A fitted model's guesses (not first-principles results)

BaZnGeSe2S2 (P3) was studied in ML-DFT (r2SCAN), where its r2SCAN-calculated ε_inf equals 5.4.
the rubidium lead oxide Rb6PbO5 (I4mm) was studied in ML-hybrid DFT (HSE06), where its high-frequency dielectric constant equals 2.9.